Machine-learning estimates, not calculations

We ran ML-predicted HSE06 on Mo substituting for Si paired with a Na interstitial in orthorhombic Si2N2O (remark: shallow levels aren't counted) and found that its +1/0 charge-state transition energy above the VBM is 3.72 eV.

When a H_i interstitial beside an Ag_Sc substitution in bixbyite Sc2O3 is calculated with estimated HSE06 (remark: shallow levels aren't counted), the thermodynamic +2/+1 level above the valence band is 0.2 eV.

We ran surrogate HSE06 on a chlorine interstitial beside ruthenium substituting for silicon in silicon (remark: shallow levels aren't counted) and found that its 0/-1 charge-state transition energy above the VBM is 1.04 eV.

When the La_Ti-Ti_i complex in anatase TiO2 in I41/amd is calculated with estimated HSE06 (remark: shallow levels aren't counted), the position of the +2/+1 level above the VBM is 3.41 eV.

When substitutional Cu on the Si sublattice next to Si in place of one C atom in 4H-SiC is calculated with ML-predicted HSE06 (remark: shallow levels aren't counted), the E(+1/-1) − E_VBM is 0.85 eV.

When a nearest-neighbor pair of a Ni_i interstitial and a B_i interstitial in hexagonal BN is calculated with surrogate HSE06 (remark: shallow levels aren't counted), the +2/+1 level relative to the VBM is 0.91 eV.

We ran ML-estimated HSE06 on the K_Ga-Zn_Ga complex in hexagonal GaN (remark: shallow levels aren't counted) and found that its ε(-2/-3) above the valence band maximum is 2.13 eV.

When a defect pair of the Hf vacancy and a vanadium interstitial defect in baddeleyite-type hafnia is calculated with ML-estimated hybrid DFT (HSE06) (remark: shallow levels aren't counted), the charge-state transition level (+2/+3) referenced to the VBM is 0.5 eV.